compound	space group	case	method	ionization energy [eV]
cadmium orthoborate (Cd3(BO3)2)	R-3c	(0001) face, from the bulk band edges	ML-r²SCAN	6.0
Ba2SiTe2Se2(011) surface	P21/m	from the bulk band edges	ML-r2SCAN+rVV10	4.5
ZrBa2OSe3(001) surface	Immm	from the bulk band edges	ML-r²SCAN	4.4
ScBaBS4(212) surface	P21/m	from the bulk band edges	ML-HSE	5.6
BaSbSe2F(012) surface	P-1	from the bulk band edges	ML-HSE	5.4
NbRhBa2O6(010) surface	P21/c	from the bulk band edges	ML-HSE	6.0
MoW2Te6(201) surface	Cm	from the bulk band edges	ML-r2SCAN+rVV10	4.9
Na4OI2(001) surface	I4/mmm	from the bulk band edges	ML-HSE	5.5
NbP3O10(101) surface	I4/mmm	from the bulk band edges	ML-r²SCAN	9.3
ZrPb2O6(101) surface	P42/mnm	from the bulk band edges	ML-r²SCAN	7.2
C16H21BrO	P21	(102) surface, from the bulk band edges	ML-r²SCAN	5.4
BeCd2O3(101) surface	I4/mmm	from the bulk band edges	ML-r²SCAN	5.4
CsEu(SO4)2	P-3	(0001) surface, from the bulk band edges	ML-r²SCAN	5.8
silver fluosilicate (Ag2SiF6)	Fm-3m	(100) face, from the bulk band edges	ML-r²SCAN	7.3
Ti3SiO8(100) surface	P21/c	from the bulk band edges	ML-r2SCAN+U	8.1
TiAgPoBiO6	R-3m	(01-12) surface, from the bulk band edges	ML-r²SCAN	5.3